Approximate values from a learned model for real and hypothetical materials (not simulated directly)

compound; space group; method; elastic constant (C11) [GPa]
Pd2P2O7; C2/m; ML-DFT (r2SCAN); 141
Sn4Ga3In10Al3Se28; C2/c, monoclinic; ML-r²SCAN+rVV10; 61
Co2Ba6ON6; R-3, rhombohedral; ML-DFT (r2SCAN); 98
intermetallic BaPdRh; Imma, orthorhombic; ML-DFT (r2SCAN); 142
Ti5SiSb2; I41/a, tetragonal; ML-DFT (r2SCAN); 227
Sn3LaSr2RbTe10; Fmm2, orthorhombic; ML-r²SCAN+rVV10; 46
La4GeAs2S; P2/m, monoclinic; ML-DFT (r2SCAN); 121
ScRh5P3 (scandium rhodium phosphide); Pnma, orthorhombic; ML-DFT (r2SCAN); 306